Output of a DFT surrogate for real and hypothetical materials (not simulated directly)

a-HfO$_{2}$ covered by largely disordered CrHf
functional: ML-r2SCAN meta-GGA
remark: a learned potential made the glass
unrelaxed work of separation: 4.16 J m⁻²

a-HfO$_{2}$ covered by Ru$_{3}$Ca
functional: ML-r2SCAN meta-GGA
remark: a learned potential made the glass; this method failed a lab check
effective work function: 3.38 eV

monoclinic LiGaI$_{2}$ (C2/c, No. 15)
functional: ML-HSEsol
remark: without LO-TO splitting
highest phonon wavenumber at q = 0 (without LO–TO splitting): 249 cm^-1

CaGe on AlGaSb$_{2}$(110)
functional: ML-r2SCAN meta-GGA
γ$_{int}$: -0.07 J m⁻²